# Estimates from a network trained on simulations for known or invented materials (not first-principles results)

Compound; Symmetry; System; Theory; Remark; Result
R-3m CdCN2(11-20) with an I4/mcm CsN3(100) overlayer; -; -; ML-r2SCAN+rVV10 with HSE06 band edges; -; VBO (film relative to the substrate) -1.10 eV
ordered CdTe0.25Se0.75; Pmm2, No. 25; Pd incorporated on the Te sublattice; an ML model of the study of a defect (r2SCAN+rVV10, against HSE06's band edges, with one trapped carrier's self-interaction removed); further charges may be stable; defect formation energy at mid-gap under the most favorable growth conditions 1.85 eV
P6_3/mmc CaIn2P2(0001) with a R-3m AgScO2(01-12) overlayer; -; -; ML-r2SCAN+rVV10 with HSE06 band edges; -; VBO (film relative to the substrate) -2.33 eV
glassy arsenic-tellurium-selenium (10 at.% As, 34 at.% Te and 56 at.% Se); -; -; ML-r2SCAN+rVV10; a learned potential made the glass; formation energy E_f 0.08 eV/atom
K2MgZn2Si2H10(111); C2/c, No. 15; -; ML-DFT (r2SCAN); -; E_vac − E_VBM 4.30 eV
Ni5AuZr3; P6_3/mcm, No. 193; -; ML-DFT (LDA); -; shear modulus 59 GPa
glassy Si27.3Ga7.3O65.5; -; -; ML-r2SCAN+rVV10; a learned potential made the glass; formation energy E_f -2.75 eV/atom
LiSmS2; R-3m, No. 166; -; ML-DFT (r2SCAN); -; r2SCAN high-frequency relative permittivity 5.55
P-4m2 CdZnTe2(001) [zincblende (100)] on Pnma SrHfO3(010); -; -; ML-r2SCAN+rVV10; this method failed a lab check; interface separation energy 0.88 J m⁻²
Ag0.5K0.5NbO3/LaInO3, pseudomorphic on La0.5Y0.5Ga0.25Sc0.75O3(001); -; -; an ML model of a dielectric-dependent hybrid + SOC; this method failed a lab check; VBO (first layer relative to the second layer) 0.23 eV
SiAs4S7; P-3m1, No. 164; (As_Si + Si_As) defect complex, charge: 0; ML-r2SCAN+rVV10; -; total energy change on exchanging the positions of two nearby atoms -0.05 eV
Pd2SnSb; P2_1, No. 4; -; ML-DFT (r2SCAN); -; K0 109 GPa